Estimates for ideal, clean interfaces

[ML-r2SCAN+rVV10] Os (10-11) on YCuS2 (100) (remark: this method failed a lab check: work of separation): work of separation = 2.1 J/m²
[ML-r2SCAN+rVV10] TaS2 (0001) on La2BiO2 (103): work of separation = 1.2 J/m²
[ML-r2SCAN+rVV10] Cmcm YSi(001) on Pm-3m ZrRh3(110): work of separation = 4.2 J/m²
[ML-r2SCAN+rVV10] AlB2 (0001) on Mo3Si (100): work of separation = 3.7 J/m²
[ML-r2SCAN+rVV10] ZnTiO3 (10−14) (ilmenite structure) with an Os (0001) overlayer (remark: this method failed a lab check: a work of adhesion's change between two substrates): work of separation = 1.8 J/m²
[ML-r2SCAN+rVV10] Si-ended Mo3Si (110) (A15 structure) with a Hf (0001) overlayer (remark: this method has passed no lab check, and failed one on pairs that react): work of separation = 4.1 J/m²
[ML-r2SCAN+rVV10] PdAs2 (100) on Pd3Sn (100): work of separation = 2.7 J/m²
[ML-r2SCAN+rVV10] MgAg (110) on BiInO3 (100) (remark: this method failed a lab check: work of separation): work of separation = 1.7 J/m²